At the ML-r²SCAN on a learned potential's paths level, C hopping between interstitial positions in Co2NdC2 (space group No. 139) (path: the easiest) shows a migration barrier of 1.28 eV.

According to ML-HSE06 on a learned potential's paths, vacancy-mediated S self-diffusion in SnS (space group No. 62) (ion charge: -2, path: the easiest) has a migration barrier of 0.63 eV.

At the ML-r²SCAN on a learned potential's paths level, Ga hopping between interstitial positions in Ga20W2Yb (space group No. 227) (path: the easiest) shows a migration barrier of 0.38 eV.

According to ML-r²SCAN+rVV10 on a learned potential's paths, vacancy-mediated Ra self-diffusion in Ra5Sb3F (space group No. 140) (ion charge: 2, path: the easiest) has a migration barrier of 0.73 eV.

According to ML-HSE06 on a learned potential's paths, vacancy-mediated O self-diffusion in C3O6N8 (space group No. 18) (ion charge: -2, path: the easiest) has a migration barrier of 0.92 eV.

According to ML-r²SCAN on a learned potential's paths, Ca migration by the vacancy mechanism in Ca2SnGe2 (space group P4/mbm) (path: the easiest) has a migration barrier of 1.17 eV.

According to ML-HSE06 on a learned potential's paths, vacancy-mediated Mg self-diffusion in SnGa2MgN4 (space group No. 121) (ion charge: 2, path: the easiest) has a migration barrier of 3.62 eV.

According to ML-r²SCAN on a learned potential's paths, vacancy-mediated Na self-diffusion in Ho2Na2B2TeO10 (space group No. 14) (ion charge: 1, path: the easiest) has a migration barrier of 0.74 eV.

At the ML-HSE06 on a learned potential's paths level, vacancy-mediated O self-diffusion in IrAl6O12 (space group No. 148) (ion charge: -2, path: the easiest) shows a migration barrier of 1.31 eV.

According to ML-r²SCAN+rVV10 on a learned potential's paths, S migration by the interstitial mechanism in ScHfAsS2 (space group R-3m) (path: the easiest) has a migration barrier of 0.83 eV.

According to ML-r²SCAN on a learned potential's paths, vacancy-mediated Al self-diffusion in Al3Hf2Ti4C3 (space group No. 15) (path: the easiest) has a migration barrier of 0.90 eV.

At the ML-HSE06 on a learned potential's paths level, Zn migration by the interstitial mechanism in Zn2GeTiN4 (space group I-4) (charge: 2, path: the easiest) shows a migration barrier of 0.50 eV.